crystal, space group, theory, bulk modulus [GPa]
SmMg₅Si₂NiHg₃, "R3m, no. 160", ML-r2SCAN meta-GGA, 69
Gd₂Te₂Se, "R3̄m, no. 166", ML-r2SCAN meta-GGA, 20.9